# Predictions of a model fitted to DFT for possibly hypothetical materials (not calculations)

* Ta0.48Ge0.28Hf0.24O2.24 glass: ML-r2SCAN (remark: a learned potential made the glass) static relative permittivity 13.8
* amorphous Ti75Fe25 oxynitride with 21% N: ML-r2SCAN (remark: a learned potential made the glass) static relative permittivity 30.1
* amorphous Ti58Fe33H9 at 3.420 g/cm³: ML-r2SCAN (remark: a learned potential made the glass) static relative permittivity 15.4
* Sr0.46Si0.2Mg0.18In0.16O1.28 glass: ML-r2SCAN (remark: a learned potential made the glass) static relative permittivity 11.6
* amorphous In76Si12Ga12 oxide: ML-r2SCAN (remark: a learned potential made the glass) static relative permittivity 14.2
* silicon magnesium oxynitride glass (Si0.56Mg0.44O0.764N0.531): ML-r2SCAN (remark: a learned potential made the glass) static relative permittivity 8.7
* Sn0.32Al0.28In0.25Ga0.15O1.66 glass: ML-r2SCAN (remark: a learned potential made the glass) static relative permittivity 13.0
* Al0.46Hf0.32La0.22O1.66 glass: ML-r2SCAN (remark: a learned potential made the glass) static relative permittivity 15.8
* boron sodium oxynitride glass (B0.57Na0.43O0.651N0.279): ML-r2SCAN (remark: a learned potential made the glass) static relative permittivity 6.18
* Se0.62Ge0.22Sb0.16 glass: ML-r2SCAN (remark: a learned potential made the glass) static relative permittivity 13.7
* Te0.41Ge0.4Sb0.19 glass: ML-r2SCAN (remark: a learned potential made the glass) static relative permittivity 35.9
* silicon tellurium phosphorus oxynitride glass (Si0.55Te0.39P0.06O1.123N0.605): ML-r2SCAN (remark: a learned potential made the glass) static relative permittivity 10.2
* Ga0.57N0.43 glass (2.671 g/cm3): ML-r2SCAN (remark: a learned potential made the glass) static relative permittivity 13.3
* Ta0.43Ti0.29Hf0.19La0.09O2.17 glass: ML-r2SCAN (remark: a learned potential made the glass) static relative permittivity 21.6
* amorphous Zr41P30B17Al12 oxide: ML-r2SCAN (remark: a learned potential made the glass) static relative permittivity 10.0
* amorphous Si52Ga48 oxide: ML-r2SCAN (remark: a learned potential made the glass) static relative permittivity 6.39